Predictions of a model fitted to DFT for possibly hypothetical materials.

Formula  Functional  Remark  Unrelaxed work of separation [J/m²]
crystalline NbAlC2 deposited on alumina  ML-r²SCAN  a learned potential made the glass  2.40
crystalline Hf3MnN4 deposited on alumina  ML-r²SCAN  a learned potential made the glass  1.11
BaTa deposited on hafnium oxide  ML-r²SCAN  a learned potential made the glass  2.33
largely disordered Re3Pt deposited on zirconia  ML-r²SCAN  a learned potential made the glass  2.48
Mg3Zr on amorphous HfO2  ML-r²SCAN  a learned potential made the glass  1.94
RuW on amorphous SiO2  ML-r²SCAN  a learned potential made the glass  1.20
TlRu deposited on hafnium silicate  ML-r²SCAN  a learned potential made the glass  0.25
Mo3Be deposited on hafnium oxide  ML-r²SCAN  a learned potential made the glass  2.82